Rough figures, taken from calculations and perturbed at random

compound & symmetry & case & functional & remark & result \\
\hline
ZrN & - & Zr-site Zn with an adjacent Zr vacancy, rock-salt & approximate r2SCAN & The lowest form has the vacancy as far from the guest as the definition allows, so they may repel, and be kept together only by the definition & migration barrier (in all three dimensions) 3.71 eV \\
BN & F-43m & nearest-neighbor pair of C replacing a N atom and C in place of one B atom & approximate HSE06 & - & ε(+1/0) referenced to the valence band edge 0.03 eV \\
tetragonal SrTiO3 & - & nearest-neighbor pair of a vacancy on the O site and Sc substituting for Ti & approximate HSE06 & sensitive to the host's soft mode; the perfect host can distort, which the reference lacks & pair binding energy (Sc_Ti(-1) + v_O(+2) → Sc_Ti–v_O(+1)) -0.13 eV \\
monoclinic ZrO2 & P21/c & H_i-O_i pair & approximate HSE06 & - & binding energy of the complex formed via H_i(+1) + O_i(0) → H_i–O_i(+1) -0.29 eV \\
HfZrO4 & Pc & lanthanum at a zirconium site paired with substitutional tantalum on the hafnium sublattice, an ordered alloy & approximate HSE06 & - & E(0/-1) − E_VBM 5.12 eV \\
wurtzite GaN & - & complex of a Be atom occupying a Ga site and Si in place of one Ga atom & approximate HSE06 & - & association energy for Be_Ga(-1) + Si_Ga(+1) → Be_Ga–Si_Ga(0) 0.63 eV \\
Si-I & - & As_Si-C_i pair & approximate HSE06 & - & ε(+1/0) − E_V 0.71 eV \\
BAs & F-43m & interstitial Mn atom [+1], zinc-blende, unpaired electrons: 4 & approximate r2SCAN & - & activation energy for migration (in all three dimensions) 1.68 eV \\
zircon-type HfSiO4 & - & La in place of one Hf atom paired with N substituting for O & approximate HSE06 & - & binding energy (positive if they attract) (La_Hf(-1) + N_O(0) → La_Hf–N_O(-1)) 0.01 eV \\
fluorite CaF2 & - & calcium vacancy paired with interstitial fluorine & approximate HSE06 & the host may rearrange around v_Ca(0) & binding energy of the complex formed via v_Ca(0) + F_i(0) → v_Ca–F_i(0) 1.33 eV \\
zinc-blende AlAs & - & Be_Al substitution next to a C atom occupying an As site & approximate HSE06 & - & binding energy (positive if they attract) (Fermi level at the conduction band's bottom) -0.89 eV \\
α-Al2O3 & - & nearest-neighbor pair of an O interstitial and Ge in place of one Al atom & approximate HSE06 & - & transition level above valence band (+2/+1) 0.92 eV \\
rhombohedral YOF & - & Si on the Y site paired with a Y vacancy in charge state -2 & approximate HSE06 & - & activation energy for migration (within the (0 0 1) plane) 2.8 eV \\
α-quartz SiO2 & - & P at a site normally held by Si directly beside Hf on the Si sublattice & approximate HSE06 & Hf_Si–P_Si(-1) has rearranged away from the named sites; the host may rearrange around Hf_Si–P_Si(-1) & binding energy (positive if they attract) (Fermi level at the conduction band's bottom) 1.24 eV \\
periclase (MgO) & - & vacancy left by a missing Mg atom next to Na occupying one Mg site & approximate HSE06 & - & +1/0 ionization level above the VBM 0.49 eV \\
wurtzite AlN & P63mc & Zn_Al substitutional defect in the first coordination shell of C on the N sublattice & approximate HSE06 & C_N–Zn_Al(+3) has rearranged away from the named sites & binding energy of the pair in charge state +3 3.17 eV \\
In2O3 & Ia-3 & diffusing Cl interstitials, q = +1, bixbyite & approximate r2SCAN & - & hopping barrier for long-range diffusion (in all three dimensions) 1.62 eV \\
polar orthorhombic HfO2 & - & La substituting for Hf and the Ta_Hf substitutional defect on neighbouring sites & approximate HSE06 & some electrons of La_Hf–Ta_Hf(-4) may be the host's own; La_Hf–Ta_Hf(-4) may not be converged & ε(-3/-4) above the valence band maximum 5.31 eV \\
zinc-blende SiGe & - & As on Si's site next to As on Si's site, an ordered alloy & approximate HSE06 & As_Si–As_Si(+2) can rearrange into a lower defect; As_Si–As_Si can rearrange into a lower defect & ε(+2/+1) above the valence band maximum 0.63 eV \\
anatase TiO2 & - & W in interstitial configuration, q = +6 & approximate r2SCAN & In r2SCAN a form with the displaced host atom further from the guest, or the host further rearranged, lies up to 0.5 eV below the lowest compact form & activation energy for migration (in all three dimensions) 2.82 eV \\
ZnTe & F-43m & As migration by the vacancy mechanism, zinc-blende, on Te's site, paired with a vacancy of Te, charge -1 & approximate r2SCAN & - & energy barrier for diffusion (excluding formation) (in all three dimensions) 2.2 eV \\
bixbyite Y2O3 & - & Pt in interstitial configuration in the +2 charge state & approximate r2SCAN & - & rate-limiting migration barrier (in all three dimensions) 1.43 eV \\
β-Si3N4 & - & C_Si substitutional defect next to substitutional C on the N site & approximate HSE06 & - & energy of the +3/+2 transition above the valence band top 0.15 eV \\
crystalline InGaZnO4, with Ga and Zn ordered in rows & - & 1NN complex of an empty Ga lattice site with interstitial H & approximate HSE06 & the host may rearrange around v_Ga–H_i(+1) & location of ε(+1/-2) above the valence band edge 1.4 eV \\
bulk 2H-MoS2 & - & Fe_i in the 0 charge state, unpaired electrons: 2 & approximate HSE06 & By the program's test, r2SCAN's top is a crossing of two electronic states, and not a smooth saddle; In r2SCAN, at the highest saddle, 1.0 electrons are in levels that lie above the host's conduction edge or under 0.15 eV below it, so they may be the host's, and the defect may not hold this charge there & migration barrier (within the (0 0 1) plane) 0.3 eV \\
GeO2 & P3121 & La interstitial carrying total charge +3, α-quartz & approximate HSE06 & - & diffusion barrier (along [0 0 1]) 0.78 eV \\
4H-SiC & - & Mg on Si's site next to Si on C's site & approximate HSE06 & - & transition level for -1/-2 relative to the VBM 1.78 eV \\
GaP & F-43m & Hf_i(+4), zinc-blende & approximate r2SCAN & - & migration enthalpy (in all three dimensions) 2.15 eV \\
β-Ga2O3 & - & Be on Ga's site next to interstitial H & approximate HSE06 & - & binding energy (positive if they attract) (Be_Ga(0) + H_i(+1) → Be_Ga–H_i(+1)) 0.06 eV \\
sinoite (Si2N2O) & - & first-neighbour pair formed by N on the O sublattice and C occupying one N site & approximate HSE06 & - & complex binding energy for total charge +2 0.77 eV \\
zinc-blende GaAs & - & nearest-neighbour configuration of one O atom in place of a host As atom and Si at a site normally held by Ga & approximate HSE06 & the host may rearrange around O_As(-1) & charge-conserving binding energy for O_As(-1) + Si_Ga(+1) → O_As–Si_Ga(0) 0.95 eV \\
wurtzite ZnO & - & Cl atom occupying an O site paired with a V_O vacancy & approximate HSE06 & - & binding energy with the Fermi level at the valence band's top -0.51 eV \\